Estimates for ideal, clean interfaces

- IrF3(0001)/ZnTiO3(0001): ML-predicted r2SCAN+rVV10 work of separation 2.16 J m⁻²